ML-r²SCAN gives tetragonal BaCuMg in P4/nmm, no. 129 a shear modulus of elasticity of 9.1 GPa.
ML-r²SCAN predicts that a-Si₃₅.₇Al₁.₅O₄₁.₅N₂₁.₄ (remark: a learned potential made the glass) has an ε_s of 5.44.